{"formula": "trigonal NbTbO4", "sg": "P31", "xc": "ML-r2SCAN+rVV10", "electron band mass [m_e]": 3.4}